Machine-learning estimates, not calculations

## α-Al2O3, Mo on Al's site next to interstitial Li
surrogate HSE06 results
remark: shallow levels aren't counted
transition level above valence band (+4/+3): 1.29 eV